Within ML-r2SCAN, Sc2WO6 (P4_2/mnm) (at 300 kelvin) is found to have a κ_L (isotopically pure) of 9.9 W/m-K.
Within ML-r2SCAN, Zr5Se8 (R-3m) is found to have a ΔH_f of -1.56 eV/atom.